Surrogate-model predictions for known or invented materials:

SrMgIn2O5 [C2/m] was studied in ML-r2SCAN, where its ρ<sub>calc</sub> equals 6.04 g cm⁻³.
Cmcm NaAlF4(010) on Fm-3m MgS(100) was studied in ML-r²SCAN+rVV10, where its potential step due to the interface dipole equals -1.27 eV.